Output of a DFT surrogate for real and hypothetical materials (not simulated directly):

Task: estimate the ML-r²SCAN result for the Si(001)/Er5Si3 interface, with H segregation.
Answer: interface energy 0.5 J m⁻²

Task: estimate the ML-r²SCAN result for the AlSb(110)/CuS2 interface.
Answer: interface energy -0.6 J m⁻²

Q: What does ML-r²SCAN give for the BeTe(110)/VNi2Ga interface?
A: The interface energy is 0.9 J m⁻².

Task: estimate the ML-r²SCAN result for the InAlP2(110)/NbC interface.
Answer: interface energy 0.7 J m⁻²

Task: estimate the ML-r²SCAN result for the ZnO(000-1)/V interface.
Answer: interface energy -2.8 J m⁻²

Task: estimate the ML-r²SCAN result for the InAlAs2(001)/Pd2Ge interface.
Answer: interface energy 0.8 J m⁻²

Q: What does ML-r²SCAN give for the F-terminated diamond(111)/Cr3Ge interface?
A: The interface energy is -3.3 J m⁻².

Task: estimate the ML-r²SCAN result for the Si(110)/CrB interface.
Answer: interface energy 1.6 J m⁻²

Q: What does ML-r²SCAN give for the Si(111)/W5Si3 interface?
A: The interface energy is 1.4 J m⁻².

Q: What does ML-r²SCAN give for HfOs on AlGaAs2(001)?
A: The interface energy is 1.1 J m⁻².

Q: What does ML-r²SCAN give for the AlN(10-10)/ScZn interface?
A: The interface energy is 1.1 J m⁻².

Task: estimate the ML-r²SCAN result for the AlN(10-10)/PdCu interface.
Answer: interface energy 2.2 J m⁻²

Task: estimate the ML-r²SCAN result for the ZnO(000-1)/V3B2 interface.
Answer: interface energy -0.5 J m⁻²

Task: estimate the ML-r²SCAN result for the ZnSe(110)/Rh2Ge interface.
Answer: interface energy 1.2 J m⁻²

Task: estimate the ML-r²SCAN result for the CdTe(110)/Ta5Si3 interface.
Answer: interface energy 1.5 J m⁻²

Q: What does ML-r²SCAN give for the InAlAs2(110)/Nb3Au interface?
A: The interface energy is 0.7 J m⁻².